# A fitted model's guesses for real and hypothetical materials (not calculations)

When Li₂MgSnTe₄ (I-4, no. 82) (at 300 kelvin) is calculated with ML-r²SCAN+rVV10, the isochoric heat capacity is 1.18 MJ/(m³ K).

When La₄Pd₁₂Zn (Im-3m, no. 229) is calculated with ML-DFT-r2SCAN, the colour CIELAB (L*) is 74.8.

We ran ML-DFT-r2SCAN on Rb2AlF5 (P4/mmm) and found that its electron Frohlich coupling is 5.5.

When Sc₁₂MgPd₆ (Im-3, no. 204) is calculated with ML-DFT-r2SCAN, the Young's modulus is 69 GPa.